## BaS3 (001)/MnS (100) interface
ML-r2SCAN+rVV10 results
remark: this method failed a lab check
work of separation: 0.45 J/m²

## InSe (0001) [P63/mmc]/CaB2O4 (001) interface
ML-r2SCAN+rVV10 results
remark: this method failed a lab check
work of separation: 0.26 J/m²

## AlP (110)/GeS (100) interface
ML-r2SCAN+rVV10 results
remark: this method failed a lab check
work of separation: 0.44 J/m²

## HfN (100)/SrS (100) interface
ML-r2SCAN+rVV10 results
remark: this method failed a lab check
work of separation: 0.71 J/m²

## Ni3C (10-14)/Cu2GeTe3 (101) interface
ML-r2SCAN+rVV10 results
remark: this method failed a lab check
work of separation: 2.56 J/m²

## Ti2O3 (01-12)/Bi2Se3 (0001) interface
ML-r2SCAN+rVV10 results
remark: this method failed a lab check
work of separation: 0.77 J/m²

## Pt (111)/P (010) interface
ML-r2SCAN+rVV10 results
remark: this method failed a lab check
work of separation: 2.26 J/m²

## BeO (10-10)/MoSe2 (0001) interface
ML-r2SCAN+rVV10 results
remark: this method failed a lab check
work of separation: 0.37 J/m²

## Cu3Au (100)/TiC (100) interface
ML-r2SCAN+rVV10 results
remark: this method failed a lab check
work of separation: 2.76 J/m²

## WP2 (010)/LiZnP (110) interface
ML-r2SCAN+rVV10 results
remark: this method failed a lab check
work of separation: 0.94 J/m²

## CaO (100)/Rb2SnCl6 (100) interface
ML-r2SCAN+rVV10 results
remark: this method failed a lab check
work of separation: 0.20 J/m²

## P21/c Co2Al9(001) on P-4m2 Si3Ge(110) [diamond structure (100)]
ML-r2SCAN+rVV10 results
remark: this method failed a lab check
work of separation: 2.55 J/m²

## SrSiO3 (100)/CdTe (100) interface
ML-r2SCAN+rVV10 results
remark: this method failed a lab check
work of separation: 0.61 J/m²

## Bi3Se4 (0001)/YOF (0001) interface
ML-r2SCAN+rVV10 results
remark: this method failed a lab check
work of separation: 0.24 J/m²

## Pm (0001)/SrSb2O6 (10-12) interface
ML-r2SCAN+rVV10 results
remark: this method failed a lab check
work of separation: 4.93 J/m²

## AuSn4 (001)/TeO2 (100) interface
ML-r2SCAN+rVV10 results
remark: this method failed a lab check
work of separation: 0.54 J/m²